| Formula | Space group | System | Functional | Remark | Transition level above valence band (0/-1) [eV] |
|---|---|---|---|---|---|
| ErCuSe<sub>2</sub> | P3m1 | arsenic-on-selenium substitution (AsSe) | ML-HSE06 hybrid DFT | further charges may be stable; 4f levels left out | 0.2 |
| antimony triselenide | C2/m | nitrogen-on-selenium substitution (NSe) | ML-r2SCAN+rVV10 with HSE06 band edges | further charges may be stable | 0.0 |